Surrogate-model predictions

{"compound": "CrB-type NiB(111) deposited on cubic BaF2(111)", "method": "ML-estimated r2SCAN+rVV10", "remark": "this method failed a lab check: work of separation", "separation work [J m⁻²]": 0.6}
{"compound": "cubic ZnGa2O4(100) deposited on P-AuBr(001)", "method": "ML-estimated r2SCAN+rVV10", "separation work [J m⁻²]": 0.35}
{"compound": "hexagonal CuS(0001) deposited on cubic CoSi2(111)", "method": "ML-estimated r2SCAN+rVV10", "separation work [J m⁻²]": 2}
{"compound": "P4/mmm MnPt(101) on F-43m ScAuSn(100)", "method": "ML-estimated r2SCAN+rVV10", "remark": "this method failed a lab check: work of separation", "separation work [J m⁻²]": 2.17}
{"compound": "fcc Rh(100) deposited on orthorhombic perovskite NaMgF3(010)", "method": "ML-estimated r2SCAN+rVV10", "remark": "this method failed a lab check: work of separation", "separation work [J m⁻²]": 0.78}
{"compound": "Im-3m Na(100) on Pm-3m NiAl(110)", "method": "ML-estimated r2SCAN+rVV10", "separation work [J m⁻²]": 1.23}
{"compound": "monoclinic Pd7Se2(001) deposited on WC-type ZrTe(10-10)", "method": "ML-estimated r2SCAN+rVV10", "separation work [J m⁻²]": 1.37}
{"compound": "tetragonal TiGa3(101) deposited on trigonal SiO2(10-10)", "method": "ML-estimated r2SCAN+rVV10", "remark": "this method failed a lab check: work of separation", "separation work [J m⁻²]": 2.61}